Source of all values: a machine-learned model estimating the named method's output, not calculations or measurements. Some random noise has been added.

Evaluating the best-site segregation energy for NiSb on Si(001) with substitutional P at the interface (remark: an idealized interface) with ML-r2SCAN gives about -1.00 eV.
The ML-r2SCAN+rVV10 result for the relaxed separation work (lower of the values for leaving the impurity on the film or on the substrate) of Sb(0001) in contact with RuB2(110) (ruthenium diboride structure) across an interface containing 6.1 atoms of Mg per square nanometre (remark: this method has passed no lab check, and failed one on pairs that react) is about 1.2 J/m².
In the case of a layer of Mg(0001) on a substrate of V-ended A15-type V3Si(001) with an amount of B equivalent to 0.83 ML sandwiched between them (remark: this method has passed no lab check, and failed one on pairs that react), the relaxed interfacial work of separation from ML-r2SCAN+rVV10 is about 2.2 J/m2.
The complex binding energy (sum of the two neutral formation energies minus that of the neutral pair) for a defect pair in ZnTe (F-43m) with Ta substituting for Zn next to Au substituting for Zn, according to ML-HSE06, is 2.26 eV.
Result for RuAl(110) in contact with rhombohedral MoB2-type MoB2(10-14) across an interface containing Mg at a coverage of 1/3 ML (remark: this method has passed no lab check, and failed one on pairs that react), ML-r2SCAN+rVV10 level, relaxed work of separation (cost per unit area of detaching the film, with the impurity on the more favourable face): 2.2 J/m².
Entry for C-ended ζ-Fe2N-type W2C(110) coated with Mo(110), with O at 3.8 atoms per nm² at the boundary (remark: this method has passed no lab check, and failed one on pairs that react): ML-r2SCAN+rVV10 relaxed adhesion energy (work per area to split the interface, minimized over which surface keeps the impurity) = 3.0 J/m2.
Property: work of separation; system: a film of Cr(110) on matlockite-type LaOBr(001) with a sheet density of 5.8e14 H atoms per cm² at the interface (remark: this method failed a lab check: a work of adhesion's change between two substrates); ML-r2SCAN+rVV10 value: 0.43 J/m².
Q: What is the ML-HSE06 binding energy (cost of moving the two defects far apart, all species neutral) for a complex of an empty Hf lattice site and the Au interstitial at nearest-neighbour separation in monoclinic HfO2? A: about 7.1 eV.
For a system consisting of the Mn-on-Ce substitution as a nearest neighbour of As at a site normally held by O in CeO2 (Fm-3m) (remark: all defects neutral), the ML-HSE06 defect-pair binding energy is 3.62 eV.
Note that the ML-HSE06 pair binding energy (neutral charge states, negative if unbound) for a single C atom replacing As in the first coordination shell of Ni occupying one Ga site in zinc-blende GaAs is -0.23 eV.
According to ML-HSE06, the neutral-pair binding energy for the nearest-neighbour configuration of one C atom in place of a host N atom and an extra Al atom between lattice sites in Si3N4 equals about 4.7 eV.
What does ML-HSE06 give for the binding energy of Re at a site normally held by Ga next to an interstitial N atom in InGaAs2 (P-4m2) (remark: all defects neutral)? about 2.25 eV.
We report the ML-HSE06 defect-pair binding energy (all species neutral, positive for attraction) for Co at a site normally held by Si adjacent to an interstitial Pd atom in Si (Fd-3m) as 1.7 eV.
The predicted energy of segregation (dopant at the optimal interface site minus dopant in the semiconductor) for a single N atom replacing Si sitting between the IrSi film and the SiGe(110) surface (remark: an idealized interface), using ML-r2SCAN, is about -1.83 eV.
When a vacancy with three N on neighbouring lattice sites in Si (Fd-3m) with a single B interstitial attached is treated with ML-HSE06, the neutral-interstitial binding energy is 2.6 eV.
At the ML-HSE06 level, the incremental binding energy (separate cluster and interstitial minus the combined complex, all neutral) for a monovacancy with four Si substituted in its first shell in Ge (Fd-3m) after capturing interstitial Cu is 3.6 eV.
As for the Na/Si(110) heterointerface hosting an extra Na atom between lattice sites (remark: an idealized interface), the best-site segregation energy (interface minus semiconductor interior) with ML-r2SCAN comes out at about -1.8 eV.
Using ML-HSE06, we find that the pair binding energy (energy of the isolated neutral defects minus that of the neutral pair) for a defect pair in SiO2 with a single S interstitial next to an extra Na atom between lattice sites is about 3.7 eV.
